Y2RuSnSi [C2/m] by ML-r2SCAN -> shear modulus 53 GPa
LiCa₂La₂AsO₄(31-2) [C2/m, no. 12] by ML-r²SCAN+rVV10 -> ionization energy 2.93 eV